A machine-learned model estimated all of the following values to approximate the stated functional; they are not calculations or measurements. Some random noise has been added.

With ML-HSE06, the pair binding energy (positive means attraction) for neutral defects for bismuth substituting for silicon adjacent to selenium substituting for carbon in 4H-CSi (No. 186) is -0.03 eV.
The ML-r²SCAN+rVV10 data give the work of separation (relaxed, with the impurity staying on whichever surface gives the lower energy) for the Sn (100)/LiF (001) interface after the addition of nitrogen at an areal density of 7.0 nm^-2 (remark: this method failed a lab check: a work of adhesion's change between two substrates) as about 0.35 J m-2.
Method: ML-r2SCAN; property: interfacial dopant segregation energy; structure: ScRu on Si (001) with an extra sulfur atom between lattice sites at the interface (remark: an idealized interface); value: -2.9 eV.
The ML-r2SCAN functional places the best-site segregation energy for indium on a host lattice site at the interface of SiGe3 (001) with an overlayer of Y0.8Ta0.2O1.7 (remark: an idealized interface; a learned potential made the glass) at -0.10 eV.
With the ML-HSE06 functional, the binding energy (positive if they attract) (between neutral defects) for the vanadium interstitial neighboring the Cr interstitial in zinc-blende Si₀.₅Ge₀.₅ (atomically ordered alloy) works out to 1.2 eV.
For the pair binding energy for neutral defects (energy released on pairing) for a complex of zirconium at the zinc position and antimony at the oxygen position in B4 zinc(II) oxide, the ML-HSE06 value is 1.0 eV.
With exchange and correlation described by ML-HSE06, the trap binding energy (last interstitial only, all species neutral, positive if trapped) for the iron interstitial trapped by a dopant-vacancy complex of composition Sn2V in Si is 2.38 eV.
In this work, the dopant segregation energy for the Mo3Si (A15)/Si (111) heterointerface hosting the magnesium-on-Si substitution (remark: an idealized interface) at the ML-r2SCAN level is -2.7 eV.
Modelling interstitial Nb next to interstitial Pd in diamond cubic Si (Fd-3m) with ML-HSE06, one finds that the binding energy Eb (energy released on pairing) for neutral defects is 0.63 eV.
Result for an interstitial vanadium atom at the plane of contact between Mo and Si (111) (remark: an idealized interface), ML-r2SCAN level, best-site segregation energy: -2.63 eV.
ML-r²SCAN+rVV10 puts the interfacial work of separation (both surfaces relaxed, impurity retained by the one that binds it more strongly) for a layer of Cu3Au (111) on a substrate of Co-terminated CoSi (111) with an amount of sulfur equivalent to 1/4 ML sandwiched between them (remark: this method has passed no lab check, and failed one on pairs that react) at about 1.4 J m-2.
For a chromium–sulfur defect pair (Cr_i–S_i) in corundum (Al2O3), the ML-HSE06 pair binding energy (neutral defects, energy cost of separating the pair) is 4.3 eV.
